{"compound": "monoclinic O₅Ta₂", "space_group": "C2/m, monoclinic", "system": "(001)-oriented surface", "method": "ML-DFT (r2SCAN)", "predicted surface bandgap E_g [eV]": 1.96}
{"compound": "triclinic Hf₃O₁₂Sr₄Ti", "space_group": "P1̄, triclinic", "system": "(011̄)-oriented surface", "method": "ML-DFT (r2SCAN)", "predicted surface bandgap E_g [eV]": 2.95}
{"compound": "rhombohedral CsScSe₂", "space_group": "R3̄m, rhombohedral", "system": "(101̄1)-oriented surface", "method": "ML-r²SCAN+rVV10", "predicted surface bandgap E_g [eV]": 1.61}
{"compound": "NiZnO2", "space_group": "Pnma", "system": "(001) surface", "method": "ML-DFT (r2SCAN)", "predicted surface bandgap E_g [eV]": 1.51}
{"compound": "Ba2YNbO6", "space_group": "Fm-3m", "system": "(111) surface", "method": "ML-DFT (r2SCAN)", "predicted surface bandgap E_g [eV]": 1.95}
{"compound": "trigonal As₂Te₃", "space_group": "P3̄m1, trigonal", "system": "(101̄1)-oriented surface", "method": "ML-r²SCAN+rVV10", "predicted surface bandgap E_g [eV]": 0.45}
{"compound": "Ba4LuRh2OF15", "space_group": "P21/c", "system": "(001) surface", "method": "ML-DFT (r2SCAN)", "predicted surface bandgap E_g [eV]": 1.68}
{"compound": "triclinic Ba₃Ga₃O₁₄Si₂Ta", "space_group": "P1, triclinic", "system": "(101)-oriented surface", "method": "ML-DFT (r2SCAN)", "predicted surface bandgap E_g [eV]": 3.69}
{"compound": "rhombohedral Ca₃MgO₆Pt", "space_group": "R3̄c, rhombohedral", "system": "(011̄2)-oriented surface", "method": "ML-DFT (r2SCAN)", "predicted surface bandgap E_g [eV]": 1.34}
{"compound": "orthorhombic BaS₃Zr", "space_group": "Pnma, orthorhombic", "system": "(118)-oriented surface", "method": "ML-DFT (r2SCAN)", "predicted surface bandgap E_g [eV]": 1.04}
{"compound": "stannite BeCu₂S₄Sn", "system": "(102)-oriented surface", "method": "ML-DFT (r2SCAN)", "predicted surface bandgap E_g [eV]": 0.25}
{"compound": "monoclinic LaNbO₄", "space_group": "P2/c, monoclinic", "system": "(010)-oriented surface", "method": "ML-DFT (r2SCAN)", "predicted surface bandgap E_g [eV]": 3.95}
{"compound": "rhombohedral CaO₆Pr₂Zr", "space_group": "R3̄, rhombohedral", "system": "(101̄4)-oriented surface", "method": "ML-DFT (r2SCAN)", "remark": "4f levels left out", "predicted surface bandgap E_g [eV]": 4.01}
{"compound": "monoclinic CoO₈P₂Sn", "space_group": "P2₁/m, monoclinic", "system": "(010)-oriented surface", "method": "ML-r²SCAN+U", "predicted surface bandgap E_g [eV]": 2.54}
{"compound": "monoclinic Cu₁₆In₇O₃₂Rh", "space_group": "C2, monoclinic", "system": "(100)-oriented surface", "method": "ML-r²SCAN+U", "predicted surface bandgap E_g [eV]": 0.15}
{"compound": "monoclinic RuSbTe", "space_group": "P2₁/c, monoclinic", "system": "(100)-oriented surface", "method": "ML-DFT (r2SCAN)", "predicted surface bandgap E_g [eV]": 0.09}
{"compound": "monoclinic CeK₂O₃", "space_group": "C2/m, monoclinic", "system": "(201)-oriented surface", "method": "ML-r²SCAN+U", "predicted surface bandgap E_g [eV]": 2.42}
{"compound": "Ce4NpS10", "space_group": "I4/m", "system": "(210) surface", "method": "ML-r²SCAN+rVV10", "predicted surface bandgap E_g [eV]": 0.66}
{"compound": "triclinic CuK₂S₂Se₂V", "space_group": "P1̄, triclinic", "system": "(12̄1)-oriented surface", "method": "ML-DFT (r2SCAN)", "predicted surface bandgap E_g [eV]": 1.17}
{"compound": "triclinic AlGaMnSc₃Se₈", "space_group": "P1, triclinic", "system": "(011̄)-oriented surface", "method": "ML-DFT (r2SCAN)", "predicted surface bandgap E_g [eV]": 0.36}
{"compound": "CuAl3P2S2", "space_group": "P-4m2", "system": "(001) surface", "method": "ML-r²SCAN+rVV10", "predicted surface bandgap E_g [eV]": 1.44}
{"compound": "monoclinic Cs₂F₃O₂V", "space_group": "C2, monoclinic", "system": "(114)-oriented surface", "method": "ML-DFT (r2SCAN)", "predicted surface bandgap E_g [eV]": 3.26}
{"compound": "Be3Si14B12S29", "space_group": "C2", "system": "(112) surface", "method": "ML-r²SCAN+rVV10", "predicted surface bandgap E_g [eV]": 0.32}
{"compound": "triclinic F₄KMo", "space_group": "P1̄, triclinic", "system": "(11̄0)-oriented surface", "method": "ML-r²SCAN+U", "predicted surface bandgap E_g [eV]": 3.12}